Estimates from a network trained on simulations for known or invented materials (not simulated directly)

* amorphous Zn0.6Zr0.4O0.85N0.37 on GaN: ML-r²SCAN with hybrid band edges (remark: a learned potential made the glass; this method failed a lab check) conduction-band offset ΔE_c (Zn0.6Zr0.4O0.85N0.37 relative to GaN) 0.37 eV
* amorphous Al0.5Zn0.5O0.91N0.23 on GaN: ML-r²SCAN with hybrid band edges (remark: a learned potential made the glass; this method failed a lab check) conduction-band offset ΔE_c (Al0.5Zn0.5O0.91N0.23 relative to GaN) 0.78 eV
* amorphous Lu0.9Y0.1O1.5 on SiGe: ML-r²SCAN with hybrid band edges (remark: a learned potential made the glass; this method failed a lab check) conduction-band offset ΔE_c (Lu0.9Y0.1O1.5 relative to SiGe) 2.08 eV
* a-Ti0.7Si0.3O1.71N0.19/GaN: ML-r²SCAN with hybrid band edges (remark: a learned potential made the glass; this method failed a lab check) conduction-band offset ΔE_c (Ti0.7Si0.3O1.71N0.19 relative to GaN) 1.05 eV
* a-Sc0.7Si0.3O1.65/SiGe: ML-r²SCAN with hybrid band edges (remark: a learned potential made the glass; this method failed a lab check) conduction-band offset ΔE_c (Sc0.7Si0.3O1.65 relative to SiGe) 2.45 eV
* amorphous B0.7La0.3O1.5 on GaN: ML-r²SCAN with hybrid band edges (remark: a learned potential made the glass; this method failed a lab check) conduction-band offset ΔE_c (B0.7La0.3O1.5 relative to GaN) 3.33 eV
* a-Al0.9B0.1O0.91N0.39/GaN: ML-r²SCAN with hybrid band edges (remark: a learned potential made the glass; this method failed a lab check) conduction-band offset ΔE_c (Al0.9B0.1O0.91N0.39 relative to GaN) 2.29 eV
* a-InTaO4/4H-SiC: ML-r²SCAN with hybrid band edges (remark: a learned potential made the glass; this method failed a lab check) conduction-band offset ΔE_c (InTaO4 relative to 4H-SiC) -0.61 eV
* a-Ge0.9Si0.1O2/GaN: ML-r²SCAN with hybrid band edges (remark: a learned potential made the glass; this method failed a lab check) conduction-band offset ΔE_c (Ge0.9Si0.1O2 relative to GaN) 1.14 eV
* a-Dy0.6Hf0.4O1.7/InSb: ML-r²SCAN with hybrid band edges (remark: a learned potential made the glass; this method failed a lab check; 4f levels left out) conduction-band offset ΔE_c (Dy0.6Hf0.4O1.7 relative to InSb) 3.18 eV
* amorphous Be0.5Y0.5O1.07N0.12 on 4H-SiC: ML-r²SCAN with hybrid band edges (remark: a learned potential made the glass; this method failed a lab check) conduction-band offset ΔE_c (Be0.5Y0.5O1.07N0.12 relative to 4H-SiC) 0.67 eV
* amorphous LaNbO4 on AlGaAs2: ML-r²SCAN with hybrid band edges (remark: a learned potential made the glass; this method failed a lab check) conduction-band offset ΔE_c (LaNbO4 relative to AlGaAs2) 0.65 eV
* a-Pr2O3/WSe2 monolayer: ML-r²SCAN with hybrid band edges (remark: a learned potential made the glass; this method failed a lab check; 4f levels left out) conduction-band offset ΔE_c (Pr2O3 relative to WSe2) 2.82 eV
* amorphous Y0.9Al0.1O1.5 on SiGe3: ML-r²SCAN with hybrid band edges (remark: a learned potential made the glass; this method failed a lab check) conduction-band offset ΔE_c (Y0.9Al0.1O1.5 relative to SiGe3) 2.31 eV
* a-Hf0.9Lu0.1O1.95/GaP: ML-r²SCAN with hybrid band edges (remark: a learned potential made the glass; this method failed a lab check) conduction-band offset ΔE_c (Hf0.9Lu0.1O1.95 relative to GaP) 1.53 eV
* a-Ti0.9Hf0.1O2/GaN: ML-r²SCAN with hybrid band edges (remark: a learned potential made the glass; this method failed a lab check) conduction-band offset ΔE_c (Ti0.9Hf0.1O2 relative to GaN) 0.65 eV